At the ML-r2SCAN level, La2Zn3TeAs4Ir6 in P4mm, #99 shows a 11 component of the elastic stiffness tensor in Voigt notation of 227 GPa.

According to ML-r2SCAN, LaRu2AlSi in I4mm, #107 has a 11 component of the elastic stiffness tensor in Voigt notation of 213 GPa.

At the ML-r2SCAN level, Zr2Ca3P4 in P21/c, #14 shows a 11 component of the elastic stiffness tensor in Voigt notation of 132 GPa.

According to ML-r2SCAN+rVV10, Sr7Sb3Bi2 in I4/mmm has a 11 component of the elastic stiffness tensor in Voigt notation of 62 GPa.

According to ML-r2SCAN, Sr3Cu2O4Cl2 in I4/mmm, #139 has a 11 component of the elastic stiffness tensor in Voigt notation of 188 GPa.

At the ML-r2SCAN level, CaTi12Ga5CN3 in P2/m, #10 shows a 11 component of the elastic stiffness tensor in Voigt notation of 255 GPa.

According to ML-r2SCAN, Ti2PtAu in P4/mmm, #123 has a 11 component of the elastic stiffness tensor in Voigt notation of 279 GPa.

According to ML-r2SCAN, Nb3W2Mo2 in P-1 has a 11 component of the elastic stiffness tensor in Voigt notation of 382 GPa.

At the ML-r2SCAN+rVV10 level, C16H14CdP2O6 in C2/c, #15 shows a 11 component of the elastic stiffness tensor in Voigt notation of 33 GPa.

At the ML-r2SCAN level, Li3MgAg6 in P4mm, #99 shows a 11 component of the elastic stiffness tensor in Voigt notation of 79 GPa.

At the ML-r2SCAN level, Ca2Y3Sb3Rh5 in C2 shows a 11 component of the elastic stiffness tensor in Voigt notation of 146 GPa.

According to ML-r2SCAN, Sr5NiPt2Zn2 in Cmcm has a 11 component of the elastic stiffness tensor in Voigt notation of 62 GPa.

According to ML-r2SCAN, Zr2PdAu3 in P4mm, #99 has a 11 component of the elastic stiffness tensor in Voigt notation of 197 GPa.

According to ML-r2SCAN+U, ZnNi4F12 in C2/m has a 11 component of the elastic stiffness tensor in Voigt notation of 122 GPa.

According to ML-r2SCAN+U, CrV5(GeO4)6 in P1, #1 has a 11 component of the elastic stiffness tensor in Voigt notation of 238 GPa.

At the ML-r2SCAN level, CaRh2Ba2 in P4/mbm, #127 shows a 11 component of the elastic stiffness tensor in Voigt notation of 65 GPa.

At the ML-r2SCAN level, Ca3CrN3 in P63/m, #176 shows a 11 component of the elastic stiffness tensor in Voigt notation of 127 GPa.

According to ML-r2SCAN, V2PdTa in Pmmn has a 11 component of the elastic stiffness tensor in Voigt notation of 291 GPa.

According to ML-r2SCAN, Sr2Cu4ZnSi3 in P-4m2 has a 11 component of the elastic stiffness tensor in Voigt notation of 161 GPa.

According to ML-r2SCAN+U, Ni3(P2O7)2 in P-1, #2 has a 11 component of the elastic stiffness tensor in Voigt notation of 111 GPa.

At the ML-r2SCAN level, Yb2Ca3P4 in P21/c, #14 shows a 11 component of the elastic stiffness tensor in Voigt notation of 99 GPa.

At the ML-r2SCAN+rVV10 level, Tb3As2S in Immm, #71 shows a 11 component of the elastic stiffness tensor in Voigt notation of 190 GPa.

According to ML-r2SCAN, Ni2Zn2(PO4)2(TeO3) in P21/c, #14 has a 11 component of the elastic stiffness tensor in Voigt notation of 156 GPa.

At the ML-r2SCAN level, Ba6IrAg2 in P21/c, #14 shows a 11 component of the elastic stiffness tensor in Voigt notation of 25 GPa.

At the ML-r2SCAN level, La2Gd2Mg4ScGa6 in Fmm2, #42 shows a 11 component of the elastic stiffness tensor in Voigt notation of 114 GPa.

At the ML-r2SCAN level, TiV5C6 in C2/m shows a 11 component of the elastic stiffness tensor in Voigt notation of 588 GPa.

At the ML-r2SCAN level, ScNiRuAl in P31m, #157 shows a 11 component of the elastic stiffness tensor in Voigt notation of 246 GPa.

At the ML-r2SCAN level, TiGe in P31m shows a 11 component of the elastic stiffness tensor in Voigt notation of 212 GPa.

According to ML-r2SCAN, Ca4SnZn2In in R-3m, #166 has a 11 component of the elastic stiffness tensor in Voigt notation of 79 GPa.

At the ML-r2SCAN level, Cr4CuAgPd2S8 in Fmmm, #69 shows a 11 component of the elastic stiffness tensor in Voigt notation of 143 GPa.

According to ML-r2SCAN, Ca3Hf6N8 in I4/m has a 11 component of the elastic stiffness tensor in Voigt notation of 372 GPa.

At the ML-r2SCAN level, La5HfZn4 in P4/mmm shows a 11 component of the elastic stiffness tensor in Voigt notation of 70 GPa.